compound; space group; case; functional; remark; result
a-Fe30As49S21 (at.%); -; -; ML-r2SCAN+rVV10; a learned potential made the glass; modulus of elasticity in tension 55 GPa
Os(0001)–Sr-terminated SrHfO3(101) (orthorhombic perovskite structure) interface; -; -; ML-r2SCAN+rVV10 with HSE06 band edges; -; Schottky barrier Φ_n 2.8 eV
a-Ni18As27H55 (at.%, density 1.859 g/cm³); -; -; ML-r2SCAN+rVV10; a learned potential made the glass; formation energy per atom (E_form) 0.0 eV atom⁻¹
a-(HfO2)0.59(TeO2)0.41; -; -; ML-DFT (r2SCAN); a learned potential made the glass; static dielectric constant ε_0 17
a-Ga27Se73 (at.%); -; -; ML-r2SCAN+D3; a learned potential made the glass; estimated E_gap (excl. tail states) 1.4 eV
a-Ga22Sn19Se59 (at.%); -; -; ML-r2SCAN+rVV10; a learned potential made the glass; modulus of elasticity in tension 28 GPa
monolayer MoSi2N4 on NiAl(110); -; -; ML-r2SCAN+rVV10 with HSE06 band edges; this method failed a lab check; Schottky barrier Φ_n 1.0 eV
lanthanum oxybromide; P4/nmm, no. 129; -; ML-DFT (r2SCAN); -; static ε_r 14
Li2Ge3Te2O13; P-3; -; ML-DFT (r2SCAN); -; m_e* 0.5 m₀
InSe(0001) (P6_3/mmc)/BaS(100) (Fm-3m) heterojunction; -; -; ML-r2SCAN+rVV10 with HSE06 band edges; -; E_v(InSe) - E_v(BaS) -0.4 eV
EuHf7B13Rh5; P6/mmm, no. 191; -; ML-DFT (r2SCAN); -; B_0 223 GPa
β-(ScxGa1−x)2O3 (x = 0.375)/β-Ga2O3 interface on a (001) β-Al0.5Ga1.5O3 substrate; -; -; an ML model of a dielectric-dependent hybrid with spin–orbit coupling; this method failed a lab check; E_c(β-Ga2O3) - E_c(β-Sc0.75Ga1.25O3) -0.8 eV
Li3SnN; Pm-3m; -; ML-DFT (r2SCAN); -; B_0 55 GPa
RbSc2AuS7; Pm-3m, no. 221; -; ML-hybrid DFT (HSE06); -; high-frequency dielectric constant ε_∞ 6.3
amorphous Zn71La21Mg8 oxide; -; -; ML-DFT (r2SCAN); a learned potential made the glass; static dielectric constant ε_0 16
Ti2InN(0001) (P6_3/mmc)/ZnSe(110) (F-43m) interface; -; -; ML-r2SCAN+rVV10 with HSE06 band edges; this method failed a lab check; Schottky barrier Φ_n 0.1 eV
SrNb2S6; P4/m, no. 83; (210) face; ML-DFT (r2SCAN); -; γ_surf 0.3 J m-2
a-Si0.78B0.22O1.698N0.128; -; -; ML-r2SCAN with HSE06's shift; "a learned potential made the glass; this method failed a lab check"; estimated E_Tauc 6.9 eV
Zr2Ti2S3; C2/m; (010) surface; ML-DFT (r2SCAN); -; γ_surf 1.1 J m-2
Th2Se5; Pbcn, no. 60; Mn substituting for Th (MnTh); an ML model of the study of a defect (r2SCAN, against HSE06's band edges); further charges may be stable; defect formation energy at mid-gap under the most favorable growth conditions 1.0 eV
NiPt3O6; Cmmm, no. 65; -; ML-r2SCAN+U, with PBEsol+U's ε∞; -; static ε_r 16
zirconium in aluminum at 850 K; -; -; ML-DFT (r2SCAN); -; GB segregation free energy -0.4 eV
KAl3SnP4; R3m, no. 160; -; ML-r2SCAN+rVV10; -; modulus of rigidity (G) 36 GPa
AuSb2 contact to GaN(10-10); -; -; ML-r2SCAN with HSE06 band edges; this method failed a lab check; Schottky barrier Φ_n 1.0 eV
CdInPSe; R3m, no. 160; antisite Cd on the In sublattice (CdIn), in the growth regime where the defect forms most readily; ML-r2SCAN+rVV10 with HSE06 band edges; further charges may be stable; defect formation enthalpy with the Fermi energy at midgap 0.6 eV
InGeAs; Imm2, no. 44; -; ML-r2SCAN+rVV10; -; m_e* 0.06 m₀
Al2O3/crystalline TaZrN2 interface; -; -; ML-DFT (r2SCAN); "a learned potential made the glass; this method failed a lab check"; effective work function (EWF) 4.5 eV
Ru11HIO47; P2/m, no. 10; -; ML-HSE06 with spin-orbit coupling where it matters; -; m_e* 2.3 m₀
a-(La2O3)0.361(SiO2)0.34(TiO2)0.299; -; -; ML-r2SCAN with HSE06's shift; "a learned potential made the glass; this method failed a lab check"; estimated E_Tauc 4.7 eV
In8TcAs7S32; I-4, no. 82; -; ML-r2SCAN+rVV10; -; heat of formation -0.3 eV atom⁻¹
bilayer InBi2Te4Cl; -; -; ML-r2SCAN+rVV10; this method failed a lab check; interfacial work of separation 0.29 J m-2
CrN(100) (Fm-3m) on top of IrSi(101) (Pnma); -; -; ML-r2SCAN+rVV10; this method failed a lab check; separation work 2.3 J m-2